Estimates, from a fitted model

ML-estimated Debye temperature θ_D [K]
ZrSiRh: 399
Zn3BaSe4: 239
P0.9Pt0.1: 423
Pr0.56Zr0.44Al2: 426
Se1.54TaTe0.46: 176
monoclinic Nb2TbNa3O6 (#12): 475
Eu0.95La0.05FeAs2 (P21/m): 257
AlRbS3: 210
HfN1.13As0.2: 422
ReHfSb: 273
BiPtBa: 154
GaHgAgTe3: 157
PtMn3C: 379
Rh2B2Mo: 447
Cu1.92Ag0.08GaSeS2: 289
Ru2ScSeBr6Cl: 145
Nb0.89Mo0.11: 272
Ba17NaIn6As20: 203
Li0.95Tm0.05: 274
Co3Sb: 331
Ti2.81Ni2Sn0.19: 400
VNi0.04Co1.96Te2: 230
Ir2Sb15Se15: 207
InCo3: 286